Estimates for ideal, clean interfaces

Pm-3m FeRh(110) on P63/m Nb3Se4(10-10)
functional: estimated r2SCAN+rVV10
work of separation: 1.84 J/m²